Read every value below as a machine-learned estimate of what the stated method would give, not as a calculation or measurement. Some random noise has been added.

Based on ML-predicted r2SCAN, the work of separation (relaxed, with the impurity staying on whichever surface gives the lower energy) for B-type pentoxide-type Nb2O5(111) coated with Ta(110), with Zr impurities at 3.0e14 cm⁻² at the boundary (remark: not checked against measurements) is estimated at about 2.0 J/m².
Going by ML-predicted r2SCAN, the segregation energy (dopant energy at the best interface site minus that inside the semiconductor) for Ga occupying one Si site at the interface of Si(001) with an overlayer of Sc (remark: an idealized interface) should be -1.1 eV.
For an interface between Ni and Si(001) containing N at an interstitial site (remark: an idealized interface), the dopant segregation energy (best interface site relative to the semiconductor interior, negative if the interface is preferred) at the ML-predicted r2SCAN level of theory is -1.8 eV.
The ML-predicted HSE06 result for the pair stabilization energy (energy saved by combining two neutral defects into a neutral complex) of a single Au atom replacing Si adjacent to substitutional Cu on the Ge site in SiGe (F-43m) is 0.56 eV.
The ML-predicted r2SCAN result for the interfacial dopant segregation energy of substitutional N where NbN (rock salt) meets Ge(001) (remark: an idealized interface) is -1.9 eV.
The table lists the ML-predicted HSE06 pairing energy (isolated neutral defects minus neutral pair, positive if bound) for substitutional F on the Sb site and a single Zr atom replacing Ga side by side in zinc-blende GaSb as 2.4 eV.
Note that the ML-predicted r2SCAN bulk-to-interface transfer energy (dopant energy at the best interface site minus that in the semiconductor) for the Cl interstitial at the interface between Rh2Ge and Si(001) (remark: an idealized interface) is -3.3 eV.
Density functional theory with ML-predicted r2SCAN+rVV10 puts the separation energy per unit area (after relaxation, impurity kept on the side that minimizes the energy) for Ag(001) on Ta-ended CuAl2-type Ta2B(001) with an amount of B equivalent to 1/4 ML between them (remark: this method has passed no lab check, and failed one on pairs that react) at 3.50 J/m².
Property: binding energy (cost of moving the two defects far apart, all species neutral); system: C at a site normally held by O and a single C atom replacing O side by side in CeO2 (Fm-3m); ML-predicted HSE06 value: about 3.9 eV.
The ML-predicted HSE06 data give the binding energy for interstitial N directly beside C substituting for Si in silicon (remark: all defects neutral) as 0.8 eV.
For the Pd_i defect at the interface between Mo3Ge and Si(111) (remark: an idealized interface), we find the ML-predicted r2SCAN bulk-to-interface transfer energy (dopant energy at the best interface site minus that in the semiconductor) to be about -1.99 eV.
Modelling an extra S atom between lattice sites held at the vacancy-centred C3V cluster in silicon with ML-predicted HSE06, one finds that the incremental binding energy (separate cluster and interstitial minus the combined complex, all neutral) is 4.1 eV.
For an empty Si lattice site immediately neighbouring the Zn-on-Hf substitution in hafnon, HfSiO4 (remark: all defects neutral), the ML-predicted HSE06 pair binding energy is 2.8 eV.
What does ML-predicted r2SCAN+rVV10 give for the work of adhesion (energy per area to part the interface into relaxed surfaces, leaving the impurity where the energy is lower) of the Tl(0001)/KBr(001) (rock salt structure) boundary decorated with 13.3 P atoms per square nanometre (remark: this method failed a lab check: a work of adhesion's change between two substrates)? 0.6 J/m2.
With exchange and correlation described by ML-predicted r2SCAN, the segregation energy (minimum dopant energy over interface sites minus its energy within the semiconductor) for one Ru atom in an interstitial position located at the Si(110)/Sr boundary (remark: an idealized interface) is -1.9 eV.
For a system consisting of tugarinovite-type MoO2(-101) covered first with 1/2 ML of O and then with Ru(0001) (remark: this method has passed no lab check, and failed one on pairs that react), the ML-predicted r2SCAN+rVV10 relaxed work of separation is 1.6 J/m2.
For the As_O substitutional defect directly beside the Nb_In substitutional defect in bixbyite In2O3, ML-predicted HSE06 gives the pair binding energy (energy of the isolated neutral defects minus that of the neutral pair) as 1.1 eV.
